{"compound": "Sr₃CaP₂Pt₃O₁₄", "space_group": "P-1, triclinic", "method": "ML-r2SCAN", "r2SCAN gap without SOC [eV]": 1.60}
{"compound": "Ba₃SeO₆", "space_group": "P2₁/c, monoclinic", "method": "ML-r2SCAN", "r2SCAN gap without SOC [eV]": 3.47}
{"compound": "Ca6LaN5", "space_group": "P63/mcm", "method": "ML-r2SCAN", "r2SCAN gap without SOC [eV]": 0.94}
{"compound": "Ca₂P₇", "space_group": "C2/m, monoclinic", "method": "ML-r2SCAN", "r2SCAN gap without SOC [eV]": 0.77}
{"compound": "PbCd₂I₆", "space_group": "R-3, rhombohedral", "method": "ML-r2SCAN", "r2SCAN gap without SOC [eV]": 2.88}
{"compound": "ordered Rb₀.₅Na₀.₅AlTe₂", "space_group": "C2/c, monoclinic", "method": "ML-r2SCAN", "r2SCAN gap without SOC [eV]": 2.42}
{"compound": "CsAsBrF₃", "space_group": "P-1, triclinic", "method": "ML-r2SCAN", "r2SCAN gap without SOC [eV]": 4.54}
{"compound": "RaCa3Ti4O12", "space_group": "C2/m", "method": "ML-r2SCAN", "r2SCAN gap without SOC [eV]": 2.43}
{"compound": "GaScS₃", "space_group": "C2, monoclinic", "method": "ML-r2SCAN", "r2SCAN gap without SOC [eV]": 1.90}
{"compound": "Li₄In₆Se₁₁", "space_group": "C2, monoclinic", "method": "ML-r2SCAN", "r2SCAN gap without SOC [eV]": 1.72}
{"compound": "La₅P₃Se₃", "space_group": "Pnnn, orthorhombic", "method": "ML-r2SCAN", "r2SCAN gap without SOC [eV]": 0.46}
{"compound": "Sr₂HOAt", "space_group": "C2/m, monoclinic", "method": "ML-r2SCAN", "r2SCAN gap without SOC [eV]": 3.55}
{"compound": "LiMg₂AlO₄", "space_group": "I-4, tetragonal", "method": "ML-r2SCAN", "r2SCAN gap without SOC [eV]": 4.90}
{"compound": "Ca₂SbAs₃S₄F₈", "space_group": "Imm2, orthorhombic", "method": "ML-r2SCAN", "r2SCAN gap without SOC [eV]": 2.02}
{"compound": "SrEuI₂Cl₂", "space_group": "I-4m2, tetragonal", "method": "ML-r2SCAN", "r2SCAN gap without SOC [eV]": 1.42}
{"compound": "Ag₃GaSe₃", "space_group": "R3c, rhombohedral", "method": "ML-r2SCAN", "r2SCAN gap without SOC [eV]": 0.49}
{"compound": "Na8YSb4Au3", "space_group": "Pm", "method": "ML-r2SCAN", "r2SCAN gap without SOC [eV]": 0.51}
{"compound": "Cu2FeInSe4", "space_group": "P-4m2", "method": "ML-r2SCAN", "r2SCAN gap without SOC [eV]": 0.37}
{"compound": "AgGaCl₂F₂", "space_group": "Cmcm, orthorhombic", "method": "ML-r2SCAN", "r2SCAN gap without SOC [eV]": 2.96}
{"compound": "SrGeS₂", "space_group": "Pm, monoclinic", "method": "ML-r2SCAN", "r2SCAN gap without SOC [eV]": 0.98}
{"compound": "S4H6Cu10", "space_group": "P21/c", "method": "ML-r2SCAN", "r2SCAN gap without SOC [eV]": 0.78}
{"compound": "NaTlCrO₄", "space_group": "P2₁/m, monoclinic", "method": "ML-r2SCAN", "r2SCAN gap without SOC [eV]": 2.69}
{"compound": "BaTiN2", "space_group": "Cmc21", "method": "ML-r2SCAN", "r2SCAN gap without SOC [eV]": 1.77}
{"compound": "C17H23CrO4", "space_group": "P1", "method": "ML-r2SCAN", "r2SCAN gap without SOC [eV]": 2.56}
{"compound": "Sr₂(PO₄)I", "space_group": "P2₁/c, monoclinic", "method": "ML-r2SCAN", "r2SCAN gap without SOC [eV]": 4.91}
{"compound": "Rb2Ti2O5", "space_group": "C2/m", "method": "ML-r2SCAN", "r2SCAN gap without SOC [eV]": 3.95}
{"compound": "Rb₂CsAgSe₂", "space_group": "Ibam, orthorhombic", "method": "ML-r2SCAN", "r2SCAN gap without SOC [eV]": 1.63}
{"compound": "RbAgBr₂", "space_group": "I-42d, tetragonal", "method": "ML-r2SCAN", "r2SCAN gap without SOC [eV]": 2.34}
{"compound": "gruzdevite (Cu₆Hg₃Sb₄S₁₂)", "method": "ML-r2SCAN", "r2SCAN gap without SOC [eV]": 0.43}
{"compound": "GeOF₂", "space_group": "Pca2₁, orthorhombic", "method": "ML-r2SCAN", "r2SCAN gap without SOC [eV]": 4.90}
{"compound": "HgGa₂S₂", "space_group": "Pnnm, orthorhombic", "method": "ML-r2SCAN", "r2SCAN gap without SOC [eV]": 1.47}
{"compound": "C₁₁H₁₂N₂S", "space_group": "P-1, triclinic", "method": "ML-r2SCAN", "r2SCAN gap without SOC [eV]": 3.09}